These calculated values have been blurred a little, so none is exact.

For reference, the approximate HSE06 E(0/2−) - E<sub>VBM</sub> for the sodium–nitrogen complex (Na<sub>i</sub>–N<sub>O</sub>) in quartz (O<sub>2</sub>Si) (P3<sub>2</sub>21) (remark: the host may rearrange around N_O–Na_i(-2); some electrons of N_O–Na_i(-2) may be the host's own) is 7.68 eV.
Within approximate HSE06, the pairing energy for E<sub>F</sub> = E<sub>v</sub> + E<sub>g</sub>/2 (isolated defects minus complex) for the lithium–calcium complex (Li<sub>i</sub>–Ca<sub>Ga</sub>) in beta-Ga<sub>2</sub>O<sub>3</sub> comes to 0.7 eV.
According to approximate HSE06, the E<sub>CBM</sub> - E(4+/3+) for the strontium–nitrogen complex (Sr<sub>Hf</sub>–N<sub>O</sub>) in monoclinic HfO<sub>2</sub> (remark: the host may rearrange around N_O–Sr_Hf(+4); N_O–Sr_Hf(+4) may not be converged) equals 5.79 eV.
With approximate HSE06, the E(0/1−) - E<sub>VBM</sub> for the vacancy–silicon complex (Va<sub>In</sub>–Si<sub>In</sub>) in CuAu-type In<sub>0.5</sub>Ga<sub>0.5</sub>As (chemically ordered alloy) is 0.00 eV.
If you need the Gibbs free energy of grain boundary segregation for the Re impurity in Co at T = 450 K, approximate r²SCAN gives about -0.45 eV.
For As- or P-site S at the In<sub>0.5</sub>Ga<sub>0.5</sub>P-on-GaAs(001) interface (incorporated dose: 1.56x10^14 at/cm2), the solute energy within In<sub>0.5</sub>Ga<sub>0.5</sub>P referenced to that within GaAs expected from approximate r²SCAN is about -0.2 eV.
The approximate PBE0 data give the pairing energy for C<sub>O</sub> (q = +2) + Y<sub>Zr</sub> (q = -1) -> (C<sub>O</sub>-Y<sub>Zr</sub>) (q = +1) (isolated defects minus complex) for the yttrium–carbon complex (Y<sub>Zr</sub>–C<sub>O</sub>) in ordered Hf<sub>0.5</sub>Zr<sub>0.5</sub>O<sub>2</sub> (Pc, chemically ordered alloy) as about 0.32 eV.
Evaluating the E<sub>c</sub> − E<sub>F</sub> at the interface for the ScCo<sub>2</sub>/c-BN(110) interface (remark: this method failed its lab check) with approximate r2SCAN with HSE06 band edges gives about 2.36 eV.
Q: What is the approximate HSE06 E(2−/3−) - E<sub>VBM</sub> for the vacancy–nitrogen complex (Va<sub>B</sub>–N<sub>B</sub>) in hexagonal BN (remark: the host may rearrange around N_B–v_B(-3); N_B–v_B(-3) may not be converged)? A: about 4.5 eV.
Here the E(2+/1+) - E<sub>VBM</sub> for the sulfur–arsenic complex (S<sub>C</sub>–As<sub>C</sub>) in C (Fd-3m) (remark: As_C–S_C(+1) has rearranged away from the named sites; the host may rearrange around As_C–S_C(+1)) is given by approximate r²SCAN as about 0.93 eV.
